Surrogate-model predictions

monoclinic ZrO2 [P2_1/c], W-Nb pair (W_Zr–Nb_Zr) by estimated HSE06 hybrid DFT → complex binding energy (energy released on pairing) for Nb_Zr^- + W_Zr^- -> (Nb_Zr–W_Zr)^2- -0.08 eV
α-quartz SiO2, Na-Cu pair (Na_i–Cu_i) by ML-estimated HSE06 hybrid DFT → complex binding energy (energy released on pairing) for neutral pair from neutral constituents 3.96 eV
HfO2 [Pca2_1], Zr-Mo pair (Zr_Hf–Mo_Hf) by ML-estimated HSE06 hybrid DFT → complex binding energy (energy released on pairing) for E_F = E_v + E_g/2 0.01 eV
4H-SiC, C-Ag pair (C_i–Ag_Si) by ML-HSE06 hybrid DFT → complex binding energy (energy released on pairing) for Ag_Si^0 + C_i^2+ -> (Ag_Si–C_i)^2+ 1.76 eV